Surrogate-model predictions

| Crystal | Method | Remark | Work of separation [J m-2] |
|---|---|---|---|
| hexagonal Hf₃Al₃C₅(0001) on rhombohedral LiCoO₂(101̄4) | estimated r²SCAN+rVV10 | this method failed a lab check: work of separation | 3.3 |
| cubic SrF₂(111) on trigonal SrZn₂P₂(0001) | estimated r²SCAN+rVV10 | - | 0.9 |
| Fm-3m Ni(100) on R-3c Al2O3(11-23) | estimated r²SCAN+rVV10 | this method failed a lab check: work of separation | 1.8 |
| CsCl-type TbMg(110) on orthorhombic Ge₂ON₂(100) | estimated r²SCAN+rVV10 | this method failed a lab check: work of separation | 3.7 |